Surrogate-model predictions

Within estimated r²SCAN+rVV10, Pm-3m TiRu(111) on P-6m2 NbN(10-10) is found to have a work of separation of 3.38 J/m².
Within estimated r²SCAN+rVV10, Cu (110) deposited on WN (101̄2) is found to have a work of separation of 3.86 J/m².
Fm-3m LaN(100) on P63/mmc LaSeF(10-10) was studied in estimated r²SCAN+rVV10, where its work of separation equals 0.52 J/m².
YAg (110) deposited on IrO₂ (100) was studied in estimated r²SCAN+rVV10, where its work of separation equals 4.51 J/m².
MgIn₂S₄ (100) deposited on K₂S (110) was studied in estimated r²SCAN+rVV10, where its work of separation equals 0.64 J/m².
ZrRu (110) deposited on RhSi (110) was studied in estimated r²SCAN+rVV10, where its work of separation equals 4.24 J/m².
PtSi (100) deposited on KAuO₂ (001) was studied in estimated r²SCAN+rVV10 (remark: this method failed a lab check: work of separation), where its work of separation equals 0.47 J/m².
Within estimated r²SCAN+rVV10, CoSi (111) deposited on OsAl₂ (001) (remark: this method failed a lab check: work of separation) is found to have a work of separation of 4.01 J/m².
Within estimated r²SCAN+rVV10, CaAg (001) deposited on SiB₃ (110) (remark: this method failed a lab check: work of separation) is found to have a work of separation of 2.28 J/m².
Pna21 BeSiN2(010) on Fd-3m Ge(110) was studied in estimated r²SCAN+rVV10, where its work of separation equals 1.1 J/m².
Within estimated r²SCAN+rVV10, Zr₃Si (100) deposited on tetragonal MoO₂ (001) is found to have a work of separation of 3.49 J/m².
Within estimated r²SCAN+rVV10, CaO (110) (rock salt structure) with a TiN (001) overlayer (remark: this method failed a lab check: a work of adhesion's change between two substrates) is found to have a work of separation of 1.25 J/m².